# Surrogate-model predictions for real and hypothetical materials (not first-principles results)

Zr2Bi2Pb4SO16 in #12 | ML-r2SCAN | effective mass of electrons 0.6 m₀
K5YW4O16 in I41/a | ML-r2SCAN | effective mass of electrons 4 m₀
LuGa3O6 in #47 | ML-r²SCAN+rVV10 | effective mass of electrons 0.3 m₀
Ge2Si2O7 in C2 | ML-r2SCAN | effective mass of electrons 1.6 m₀
Cs2Ag2SnTe4 in #42 | ML-r²SCAN+rVV10 | effective mass of electrons 0.4 m₀
LaSmO3 in #164 | ML-r2SCAN | effective mass of electrons 1.0 m₀
ScHo(PO4)2 in #119 | ML-r2SCAN | effective mass of electrons 5 m₀
KRb2Sc2AlO6 in P212121 | ML-HSE06 with spin-orbit coupling where it matters, over all directions | effective mass of electrons 0.6 m₀
NaH2PO4·2H2O in #19 | ML-r2SCAN | effective mass of electrons 0.5 m₀
Na5SrHg3PbCl15 in #146 | ML-r²SCAN+rVV10 | effective mass of electrons 1.0 m₀
AcAgSSe in #166 | ML-r²SCAN+rVV10 | effective mass of electrons 0.3 m₀
CuAlBr3Cl in #1 | ML-r²SCAN+rVV10 | effective mass of electrons 0.4 m₀
Mo3TeBr3Cl4 in P3m1 | ML-r²SCAN+rVV10 | effective mass of electrons 2.0 m₀
Cd6(BP4O16)(PO4) in #81 | ML-r2SCAN | effective mass of electrons 0.5 m₀
Mn(OH)Cl in #62 | ML-r²SCAN+U | effective mass of electrons 0.4 m₀
BaTa2F12 in P-1 | ML-r²SCAN+rVV10 | effective mass of electrons 18 m₀